Learned estimates of DFT results:

- Ag2O11Sb4 (No. 167): ML-r2SCAN electronic permittivity 4.27